ML-DFT-r2SCAN gives Co2 Ge1 Te1 (space group #31) a transverse sound speed of 2.68 km/s.

ML-DFT-r2SCAN predicts that Cs2 O6 Pb1 S2 (space group #166) has a formation energy with spin-orbit coupling of -1.70 eV/atom.

ML-DFT-r2SCAN gives Mg4Au2Ga5 (space group P2/m) a daylight through a 10 nm film of 18.0 %.

ML-DFT-r2SCAN predicts that Ag2 Cd1 Ge1 Se4 (space group #33) has a largest longitudinal g of 82 mV m/N.